## HfO2 in P21/c, F on O's site
ML-r2SCAN with HSE06 band edges results
remark: further charges may be stable
ε(0/+1) − E$_v$: 5.3 eV

## Ho (10-10) on cubic TaN (100), lattice match 2
ML-r2SCAN+rVV10 results
remark: this method failed a lab check
ideal work of separation (W$_{sep}$): 2.7 J m⁻²

## orthorhombic SrYAgSe$_3$ in Cmcm
ML-r2SCAN and r2SCAN+rVV10 results
electronic dielectric constant: 6.7

## P4/mmm NbRu(101) on Fm-3m PrN(100)
ML-r2SCAN+rVV10 results
remark: this method failed a lab check
ideal work of separation (W$_{sep}$): 2.5 J m⁻²

## monoclinic Sc$_4$Ga$_6$O$_{15}$ in C2/c
ML-DFT (r2SCAN) results
shear elastic modulus: 66 GPa

## Ba2SbZnO6 in Fm-3m
ML-hybrid DFT (HSE06) results
predicted VBM–CBM gap: 0.0 eV

## orthorhombic Ca$_2$Rh$_2$Si in Fdd2
ML-DFT (r2SCAN) results
predicted VBM–CBM gap: 0.0 eV

## BaF$_2$ (111) on tetragonal BaTiO$_3$ (100)
ML-r2SCAN+rVV10 results
remark: this method failed a lab check
ideal work of separation (W$_{sep}$): 1.0 J m⁻²

## SrAl4O7 in Pnma
ML-DFT (r2SCAN) results
bulk modulus K: 63 GPa

## Ba2Pt(OH)8 in P21/c, (010) surface, from the bulk band edges
ML-DFT (r2SCAN) results
ionization potential (IP): 4.9 eV

## Ca9Sn3O in P4/mmm
ML-hybrid DFT (HSE06) results
predicted VBM–CBM gap: 0.1 eV

## Hf$_5$Ga$_3$/InP (100) interface
ML-DFT (r2SCAN) results
γ$_{int}$: -0.5 J m⁻²

## amorphous Zr71Fe29 oxide
ML-DFT (r2SCAN) results
remark: a learned potential made the glass
static relative permittivity ε$_r$: 22

## monoclinic Cd$_3$Ga$_2$Si$_2$As$_2$P$_2$Se$_4$ in Pc
ML-DFT (r2SCAN) results
enthalpy of formation: -0.5 eV atom⁻¹

## glassy SiTaMgON (27.7 at.% Si, 4.6 at.% Ta, 2.8 at.% Mg, 55.9 at.% O and 9.1 at.% N)
ML-DFT (r2SCAN) results
remark: a learned potential made the glass
form. energy: -2.6 eV atom⁻¹

## In0.5Al0.5As/InP0.5625Sb0.4375 on In0.0625Al0.9375Sb(001)
ML-HSE06 + SOC results
remark: this method failed a lab check
CBO (InP$_{0.5625}$Sb$_{0.4375}$ relative to In$_{0.5}$Al$_{0.5}$As): -0.1 eV